These calculated values have been blurred a little, so none is exact

- LaAlO3 in R-3c, Zr migration by the interstitial mechanism, rhombohedral, charge +4: approximate HSE06 (remark: In r2SCAN a form with the displaced host atom further from the guest, or the host further rearranged, lies up to 0.5 eV below the lowest compact form) migration energy (in all three dimensions) 3.23 eV
- Cu2O in Pn-3m, interstitial Ga atom with charge +1, cuprite: approximate r2SCAN migration barrier (in all three dimensions) 0.57 eV
- HfO2, Ag on interstitial sites carrying total charge 0, polar orthorhombic, unpaired electrons: 1: approximate r2SCAN energy barrier for diffusion (excluding formation) (along [0 0 1]) 0.98 eV
- rhombohedral YOF, interstitial S in charge state -2: approximate r2SCAN (remark: In r2SCAN a form with the displaced host atom further from the guest, or the host further rearranged, lies up to 0.2 eV below the lowest compact form) migration energy (within the (0 0 1) plane) 1.16 eV
- rutile TiO2, interstitial Cu [+1]: approximate r2SCAN rate-limiting migration barrier (along [0 0 1]) 0.32 eV
- 3C-SiC, substitutional Te on the Si sublattice diffusing with a Si vacancy in charge state +1, unpaired electrons: 1: approximate r2SCAN migration barrier (in all three dimensions) 5.33 eV
- MgO in Fm-3m, Ge interstitial in charge state 0, rock-salt: approximate HSE06 energy barrier for diffusion (excluding formation) (within the (1 1 1) plane) 0.41 eV
- SrTiO3, diffusing Hf interstitials [+3], tetragonal, unpaired electrons: 1: approximate r2SCAN migration barrier (in all three dimensions) 2.5 eV
- fcc Ni, substitutional Ta on the Ni sublattice diffusing with a Ni vacancy: approximate r2SCAN rate-limiting migration barrier (in all three dimensions) 0.58 eV
- GeO2, C_int, q = 0, α-quartz: approximate r2SCAN migration barrier (along [0 0 1]) 2.75 eV
- HfSiO4 in I41/amd, Pd(i) in charge state 0, zircon-type: approximate HSE06 migration energy (along [0 0 1]) 0.17 eV
- WSe2, vacancy-mediated N_Se (V_Se partner) in charge state +1, bulk 2H: approximate HSE06 energy barrier for diffusion (excluding formation) (within the (0 0 1) plane) 3.4 eV
- La2O3 in P-3m1, Mg migration by the vacancy mechanism, hexagonal, on La's site, paired with a vacancy of La, charge -4: approximate r2SCAN (remark: The guest and the vacancy have formal charges of one sign, so they may repel, and be kept together only by the definition) energy barrier for diffusion (excluding formation) (within the (0 0 1) plane) 1.4 eV
- C in Fd-3m, As migration by the vacancy mechanism, diamond-cubic, on C's site, paired with a vacancy of C, charge -1: approximate r2SCAN (remark: r2SCAN's barrier changed by -0.77 eV from the smaller supercell to the larger, so it may not be converged in the cell's size) energy barrier for diffusion (excluding formation) (in all three dimensions) 8.29 eV
- CdTe in F-43m, Be hopping via vacancies, zinc-blende, on Cd's site, paired with a vacancy of Cd, charge -2: approximate r2SCAN (remark: The lowest form's or the saddle's largest moves, in the smaller cell and then in HSE06, add up to over 0.8 Å, so HSE06's value is less sure) diffusion barrier (in all three dimensions) 1.96 eV
- zinc-blende AlAs, He interstitial in the 0 charge state: approximate r2SCAN energy barrier for diffusion (excluding formation) (in all three dimensions) 0.48 eV
- Pt in Fm-3m, Pt-site Nb with an adjacent Pt vacancy, fcc: approximate r2SCAN (remark: The lowest form has the vacancy as far from the guest as the definition allows, so they may repel, and be kept together only by the definition) energy barrier for diffusion (excluding formation) (in all three dimensions) 1.6 eV
- rock-salt TaC, Ti_Ta + V_Ta complex: approximate r2SCAN (remark: The lowest form has the vacancy as far from the guest as the definition allows, so they may repel, and be kept together only by the definition) migration enthalpy (in all three dimensions) 5.43 eV
- MoS2 in P63/mmc, diffusing H interstitials in charge state +1, bulk 2H: approximate r2SCAN migration barrier (within the (0 0 1) plane) 0.48 eV
- ZnSe, vacancy-assisted Na on Zn sites (with V_Zn) carrying total charge -3, zinc-blende: approximate r2SCAN (remark: The guest and the vacancy have formal charges of one sign, so they may repel, and be kept together only by the definition; In r2SCAN a form with the empty site further from the guest, or the host further rearranged, lies up to 0.2 eV below the lowest compact form; The r2SCAN search in 128 sites also met a path whose top is at only about 1.0 eV) energy barrier for diffusion (excluding formation) (in all three dimensions) 0.96 eV
- Ge in Fd-3m, substitutional Ga on the Ge sublattice diffusing with a Ge vacancy in the -2 charge state, diamond-cubic, unpaired electrons: 1: approximate r2SCAN (remark: The final single points moved r2SCAN's barrier by -0.14 eV, so it depends on the k-points, or on which electronic state a run finds; At the lowest form or the saddle a carrier is only weakly bound, and spreads over much of the supercell; The program warned of excitonic_instability at the lowest form or on the highest hop, so an electronic state may not be the lowest) migration barrier (in all three dimensions) 0.51 eV
- Ir, Cr on the Ir site paired with a Ir vacancy, fcc: approximate r2SCAN diffusion barrier (in all three dimensions) 2.29 eV
- Si in Fd-3m, migration of interstitial germanium, diamond-cubic, charge +2: approximate r2SCAN (remark: In r2SCAN, at the highest saddle, a mostly empty level lies below the host's valence edge, so the defect may not quite hold this charge there) migration barrier (in all three dimensions) 1.59 eV
- Y2O3 in Ia-3, vacancy-assisted Zn on Y sites (with V_Y) with charge -4, bixbyite: approximate r2SCAN (remark: The guest and the vacancy have formal charges of one sign, so they may repel, and be kept together only by the definition) hopping barrier for long-range diffusion (in all three dimensions) 2.46 eV
- TiN, Ti-site Zr with an adjacent Ti vacancy, rock-salt: approximate r2SCAN migration barrier (in all three dimensions) 4.3 eV
- Al2O3, W interstitial with charge +2, θ-phase, unpaired electrons: 2: approximate HSE06 migration enthalpy (along [0 1 0]) 1.15 eV
- ZnS in F-43m, interstitial Ar diffusion, zinc-blende, charge 0: approximate r2SCAN (remark: The lowest form's or the saddle's largest moves, in the smaller cell and then in HSE06, add up to over 0.8 Å, so HSE06's value is less sure) migration energy (in all three dimensions) 0.22 eV
- BN in P63/mmc, interstitially diffusing Sb with charge +1, hexagonal, unpaired electrons: 2: approximate HSE06 migration barrier (within the (0 0 1) plane) 0.03 eV
- hexagonal Co in P63/mmc, vacancy-mediated vanadium diffusion on the cobalt sublattice, hcp: approximate r2SCAN migration barrier for 3D percolation 0.94 eV
- LiTaO3 in R3c, migration of interstitial Pd, rhombohedral, charge 0: approximate r2SCAN (remark: In r2SCAN a form with the displaced host atom further from the guest, or the host further rearranged, lies up to 0.4 eV below the lowest compact form) migration enthalpy (within the (0 0 1) plane) 0.79 eV
- ZnTe in F-43m, interstitial Br atoms in the +1 charge state, zinc-blende: approximate HSE06 (remark: The final single points moved r2SCAN's barrier by -0.15 eV, so it depends on the k-points, or on which electronic state a run finds) migration barrier (in all three dimensions) 0.96 eV
- SiO2, 0 state of He_i, α-quartz: approximate HSE06 migration barrier (along [0 0 1]) 0.59 eV